Machine-learning estimates, not calculations

[ML-estimated r2SCAN+rVV10] LaB6(111) [Pm-3m] with a K(110) [Im-3m] overlayer: work per unit area to separate the interface into two free surfaces = 0.84 J/m2
[ML-estimated r2SCAN+rVV10] P-6m2 TaN(10-11) on Fm-3m Ag(111): work per unit area to separate the interface into two free surfaces = 2.94 J/m2
[ML-estimated r2SCAN+rVV10] K2SiF6(110) [Fm-3m] with a HfGeTe4(010) [Cmc2_1] overlayer: work per unit area to separate the interface into two free surfaces = 0.16 J/m2
[ML-estimated r2SCAN+rVV10] Fm-3m TiC(100) on P-4m2 InGaSb2(001) [zincblende (100)] (remark: this method failed a lab check: work of separation): work per unit area to separate the interface into two free surfaces = 1.14 J/m2
[ML-estimated r2SCAN+rVV10] Na3OCl(100) [Pm-3m] with a Ni3N(10-11) [P6_322] overlayer (remark: this method failed a lab check: work of separation): work per unit area to separate the interface into two free surfaces = 1.68 J/m2
[ML-estimated r2SCAN+rVV10] Ga2AsP(001) [P-4m2] [zincblende (100)] with a MoO2(001) [P4_2/mnm] overlayer (remark: this method failed a lab check: work of separation): work per unit area to separate the interface into two free surfaces = 1.08 J/m2
[ML-estimated r2SCAN+rVV10] V6Si5(011) [Ibam] with an Au(111) [Fm-3m] overlayer: work per unit area to separate the interface into two free surfaces = 2.78 J/m2
[ML-estimated r2SCAN+rVV10] Rb2PtCl6(100) [Fm-3m] with a Ti5Si4(101) [P4_12_12] overlayer (remark: this method failed a lab check: work of separation): work per unit area to separate the interface into two free surfaces = 0.75 J/m2
[ML-estimated r2SCAN+rVV10] TlSbTe2(0001) [R-3m] with a GaN(110) [F-43m] overlayer: work per unit area to separate the interface into two free surfaces = 0.55 J/m2
[ML-estimated r2SCAN+rVV10] Pm-3n Mo3Ga(110) on R-3m SrCN2(01-12) (remark: this method failed a lab check: work of separation): work per unit area to separate the interface into two free surfaces = 1.72 J/m2
[ML-estimated r2SCAN+rVV10] Ta2C(0001) [P-3m1] with a Co2MnSi(110) [Fm-3m] overlayer: work per unit area to separate the interface into two free surfaces = 4.93 J/m2
[ML-estimated r2SCAN+rVV10] ZrO2(111) [Fm-3m] with a HoTl(100) [Pm-3m] overlayer (remark: this method failed a lab check: work of separation): work per unit area to separate the interface into two free surfaces = 1.87 J/m2